A fitted model's guesses for materials that may not exist (not simulated directly):

Zr2Ti2SiSn2O14 (space group P-1) | ML-r2SCAN and HSE06 | static dielectric constant: 24.3
Sr(AsF4)2 (space group P-3m1, #164) | ML-r2SCAN and r2SCAN+rVV10 | static dielectric constant: 7.0
C9H16N2O6 (space group Cc, #9) | ML-r2SCAN+U and HSE06 | static dielectric constant: 4.10
Ca3AsN (space group Pnma, #62) | ML-r2SCAN | static dielectric constant: 24.8
KIn(TeO3)2 (space group Pnma, #62) | ML-r2SCAN | static dielectric constant: 11.0
SrYBiS4 (space group P2/m, #10) | ML-r2SCAN and r2SCAN+rVV10 | static dielectric constant: 21.3
SrSn3Te4 (space group R3m) | ML-HSEsol | static dielectric constant: 111
Y2In4O9 (space group C2/m, #12) | ML-r2SCANh | static dielectric constant: 13.2
CdHg3Sb4Se10 (space group P42/mmc, #131) | ML-r2SCAN and r2SCAN+rVV10 | static dielectric constant: 46.4
AsMg2ScO6 (space group Cc) | ML-r2SCAN | static dielectric constant: 12.9
V2W3O14 (space group Pmmn, #59) | ML-r2SCAN+U and HSE06 | static dielectric constant: 44.5
C4H12N2O13Sr2 (space group P-1) | ML-r2SCAN+rVV10 and HSE06 | static dielectric constant: 5.13
ThHf3O8 (space group Imm2, #44) | ML-r2SCAN | static dielectric constant: 30.8
Sc12IrO20 (space group I23, #197) | ML-HSE06 | static dielectric constant: 20.2
La2ZrO5 (space group Pnma, #62) | ML-HSE06 | static dielectric constant: 22.8
AcAl3N4 (space group Cm) | ML-r2SCANh | static dielectric constant: 13.4
ThH12C21N3F10 (space group P-1) | ML-r2SCAN | static dielectric constant: 4.42
MgSiAs2 (space group P41212, #92) | ML-r2SCAN | static dielectric constant: 10.6
TiGa2O5 (space group P21/c, #14) | ML-r2SCAN0 | static dielectric constant: 22.2
CaGaScO4 (space group C2, #5) | ML-r2SCAN | static dielectric constant: 12.8
MoGaV2O8 (space group P-1, #2) | ML-r2SCAN+U, with HSE06's ε∞ | static dielectric constant: 29.0
Ba3Sr7V22O40 (space group P21/m) | ML-r2SCAN+U and HSE06 | static dielectric constant: 20.0
In8Ge10Si8O13 (space group P-3m1, #164) | ML-r2SCAN | static dielectric constant: 13.5
Bi2Au2O2SeS (space group P4mm, #99) | ML-r2SCAN | static dielectric constant: 77